Estimated by a model fitted to DFT

Ag2O(100) [Pn-3m]/GeO2(10-11) [P3121] | surrogate r2SCAN+rVV10 | work of separation: 1.13 J/m²
GaS(0001) [P63/mmc]/Li2PdO2(001) [Immm] | surrogate r2SCAN+rVV10 | work of separation: 0.27 J/m²